According to ML-r²SCAN+rVV10 and r²SCAN, the cesium gold antimonide Cs2AuSb (Cmcm) has an electron-polaron mass m_pol of 0.46 m_e.
According to ML-r²SCAN+rVV10, La6MnTe2 (P-62m) has a light transmittance τv of a 10 nm layer of 32.4 %.
At the ML-r2SCAN level, LaHfCuP3 (P21/m) shows a volume-normalised absorption cross-section of a small spherical particle in water over 400–700 nm of 12.6 μm²/μm³.
According to ML-r2SCAN, BaIn2P2 (P63/mmc) has a predicted direct gap Eg^dir of 0.60 eV.
At the ML-r2SCAN level, the platinum gallium boride Pt8GaB2 (C2/m) shows a Q_LSP (−ε′/ε″) at 633 nm of 0.28.
According to ML-r2SCAN, Mg2GeTe4 (I-42m) has a lattice vibrational free energy at 50 K of 25.0 meV/atom.
At the ML-r²SCAN shifted to the HSE06 gap level, Ra2Na2Y3HO7 (P2) shows an energy at which direct absorption first reaches 1 per micrometre of 4.97 eV.
According to ML-r²SCAN+rVV10, K3OBr (Pnma) has a spacing of the two lowest CBs of 0.94 eV.
At the ML-r²SCAN+U level, TaBi3O6 (R-3) (at 300 K) shows a phonon thermal conductivity κph in grains of size 100 nm of 1.39 W/(m K).
According to ML-r2SCAN, KAg2Se2 (I4/mmm) has a worst-axis ρ0λ of 111 ×10⁻¹⁶ Ω m².
According to ML-r2SCAN, the calcium titanium oxide Ca3TiO6 (Pm) has a predicted direct gap Eg^dir of 3.15 eV.
According to ML-r²SCAN+rVV10, the Li-Sr-Bi compound Li3Sr2Bi (R-3m) has a net spin moment of 0.001 μB/atom.